Machine-learning estimates for possibly hypothetical materials (not simulated directly)

## a-SiO₂/(Mo,Sm)Ox/a-HfO₂ (Mo:Sm = 75:25 in the interlayer)
ML-r2SCAN results
remark: a learned potential made the glass; this method failed a lab check; the HfO2 is largely crystalline
shift in threshold voltage: -0.301 V

## GdNb₂Tl₃O₁₁ (P2/m, #10)
ML-HSEsol results
estimated band gap: 2.24 eV

## magnesium orthotellurate (R3̄, #148), Ru_Te
ML-r²SCAN with HSE06 band edges results
remark: further charges may be stable
charge-state transition level (−/0) referenced to the VBM: 2.17 eV

## Ba₃PtAg (Cmmm, #65)
ML-r2SCAN results
ħω_p: 2.36 eV

## YGaO₃ (R3̄, #148), Ga_Y
ML-r²SCAN with HSE06 band edges results
remark: further charges may be stable
charge-state transition level (0/+) referenced to the VBM: 0.99 eV

## Ni₆AlSi (P6̄m2, #187)
ML-r2SCAN results
ħω_p: 2.98 eV

## Na2MnGeS4 (I-4)
ML-r²SCAN+rVV10 results
estimated band gap: 2.30 eV

## amorphous Si79Al11Sr10 oxynitride with 14% N
ML-r²SCAN+rVV10 results
remark: a learned potential made the glass
energy of formation: -2.73 eV/atom

## Ru2NbO6 (P-421m), (001) surface
an ML model of the study of adsorption in HSE06 (starting from r²SCAN+rVV10's structures) results
CO adsorption energy (HSE06): -1.37 eV

## Fm-3m YSb(100) on P-4m2 InGaAs2(100) [zincblende (110)]
ML-r²SCAN+rVV10 with HSE06 band edges results
remark: this method failed a lab check
barrier height ΦBn: 0.12 eV

## CuMg₂GaTe₄ (I4̄2m, #121)
ML-HSE06 results
estimated band gap: 1.95 eV

## TaNiBHf (Pmmm, #47)
ML-r2SCAN results
enthalpy of formation: -0.52 eV/atom

## MgPtV (F4̄3m, #216)
ML-r2SCAN results
enthalpy of formation: -0.50 eV/atom

## a-SiO₂/(Na,Sc)Ox/a-HfO₂ (Na:Sc = 75:25 in the interlayer)
ML-r2SCAN results
remark: a learned potential made the glass; this method failed a lab check; the HfO2 is largely crystalline
shift in threshold voltage: -1.308 V

## CuSiO3 (R-3), neutral Cu vacancy, Cu-rich
ML-r2SCAN results
energy of formation: 3.78 eV

## manganese antimonide (101̄0)/dysprosium oxide (110) Schottky contact
ML-r²SCAN+rVV10 with HSE06 band edges results
remark: this method failed a lab check; 4f levels left out
barrier height ΦBn: 2.05 eV

## Nb3VO10 (P-4)
ML-G0W0 with spin-orbit coupling results
estimated band gap: 3.53 eV

## Se₀.₇₁Al₀.₂₄In₀.₀₅ glass
ML-r²SCAN+rVV10 results
remark: a learned potential made the glass
gravimetric density: 4.14 g/cm^3

## CaCoIr2 (Cmcm)
ML-r2SCAN results
remark: without LO-TO splitting
highest optical phonon frequency at Γ: 284 cm-1

## Sn₀.₅₅In₀.₂₆Ta₀.₁₃Ga₀.₀₆O₁.₉ glass
ML-r²SCAN+rVV10 results
remark: a learned potential made the glass
gravimetric density: 6.85 g/cm^3

## a-Al₂O₃–crystalline TcNb interface, interfacial oxygen 7 nm⁻²
ML-r2SCAN results
remark: a learned potential made the glass
unrelaxed work of separation: 2.17 J m⁻²

## Ta₀.₅₇Al₀.₄₃O₂.₀₇ glass
ML-r2SCAN results
remark: a learned potential made the glass
estimated band gap including tail states: 3.74 eV

## tetragonal zirconia(001) deposited on lutetium oxide (100)
ML-r²SCAN+rVV10 with HSE06 band edges results
valence band offset (ZrO₂ relative to Lu₂O₃): -0.85 eV

## Ba₄Ca₂Np₂O₁₁ (P4̄, #81)
ML-r2SCAN results
G-modulus: 41.8 GPa